Predictions of a model fitted to DFT for materials that may not exist (not first-principles results).

Formula & Space group & Theory & Plasmonic quality factor −ε$_1$/ε$_2$ at 633 nm \\
\hline
Y$_5$Zr$_3$Hg$_4$Rh & P$\bar{3}$m1 & ML-r²SCAN & 0.10 \\
ScInSn6 & P4/mmm & ML-r²SCAN & 1.03 \\
Y2CuSi & Amm2 & ML-r²SCAN+rVV10 & 0.08 \\
BaRh2Al5 & Immm & ML-r²SCAN & 0.63 \\
SrMg$_4$Mn$_2$ & Fm$\bar{3}$m & ML-r²SCAN & 0.53 \\
K2Pd3GeSi4 & P-4m2 & ML-r²SCAN & 0.50 \\
Y$_2$Sc$_4$CuGe$_3$ & P$\bar{4}$m2 & ML-r²SCAN & 0.01 \\
Zr12Ti6Al9Ga & P63/mmc & ML-r²SCAN & 0.05 \\
LaPdPt & Imma & ML-r²SCAN & 0.08 \\
CaY$_2$S$_3$ & P$\bar{3}$m1 & ML-r²SCAN+rVV10 & 1.73 \\
LaSr$_3$Ga & Imm2 & ML-r²SCAN & 0.42 \\
Mg$_4$Sr$_2$In$_5$ & P2/m & ML-r²SCAN & 1.07 \\
Nb$_3$VRu$_4$ & P4/mmm & ML-r²SCAN & 0.00 \\
MgAg$_6$Ir$_5$ & Cmmm & ML-r²SCAN & 0.48 \\
Zn2Sn & Cm & ML-r²SCAN & 0.77 \\
La$_8$Cu$_8$NiGe$_{16}$Ir$_7$ & I$\bar{4}$m2 & ML-r²SCAN & 0.06 \\
BaMg4Ta6In3 & P-6m2 & ML-r²SCAN & 0.10 \\
Ni$_4$Pt$_4$Pd & I4/mmm & ML-r²SCAN & 0.75 \\
Sr$_2$P$_6$In$_3$ & P$\bar{6}$2m & ML-r²SCAN & 0.03 \\
Cu$_2$AuIn & Pmmn & ML-r²SCAN & 1.98 \\
La$_2$Si$_3$Sn$_3$ & Pmmm & ML-r²SCAN & 0.61 \\
Ca$_2$Ni$_3$CuSi$_4$ & P$\bar{4}$m2 & ML-r²SCAN & 0.72 \\
Rh$_2$Bi$_3$ & R$\bar{3}$c & ML-r²SCAN+rVV10 & 0.17 \\
LaAg$_3$Al & I4mm & ML-r²SCAN & 0.99 \\
La3RhPd2 & Cmmm & ML-r²SCAN & 0.01 \\
PtAu2Al6 & Immm & ML-r²SCAN & 4.40 \\
ZnAg$_6$Sb & P4/mmm & ML-r²SCAN & 1.22 \\
Mg8Mn4Zn7Cu & P3m1 & ML-r²SCAN & 0.58 \\
WAg$_6$Si$_2$ & P4/mmm & ML-r²SCAN & 0.42 \\
Ca$_2$Pd$_2$Sn & C2/c & ML-r²SCAN & 0.36 \\
SrAgGa & Imm2 & ML-r²SCAN & 0.18 \\
LaPdIr & Imma & ML-r²SCAN & 0.15 \\